# Values estimated by a neural network (not first-principles results)

[ML-r2SCAN] stack with V oxide between amorphous SiO2 and amorphous HfO2 (remark: a learned potential made the glass; this method failed a lab check; the HfO2 is largely crystalline): ΔV_th = -0.233 V
[ML-r2SCAN] amorphous SiO2/HfO2 stack with an oxide layer whose cations are 75% calcium and 25% gallium (remark: a learned potential made the glass; this method failed a lab check; the HfO2 is largely crystalline): ΔV_th = -0.661 V
[ML-r2SCAN] amorphous SiO2/HfO2 stack with an oxide layer whose cations are 50% technetium and 50% yttrium (remark: a learned potential made the glass; this method failed a lab check; the HfO2 is largely crystalline): ΔV_th = -0.296 V
[ML-r2SCAN] amorphous SiO2/HfO2 stack with an oxide layer whose cations are 75% niobium and 25% beryllium (remark: a learned potential made the glass; this method failed a lab check; the HfO2 is largely crystalline): ΔV_th = -0.119 V